| formula | symmetry | method | result |
|---|---|---|---|
| Sr3In2Co3Ge8 | I212121 | ML-r2SCAN | elastic constant (C12) 42 GPa |
| TiSi17C18 | Cm | ML-HSE06+D3 | predicted band gap with spin-orbit coupling 2.61 eV |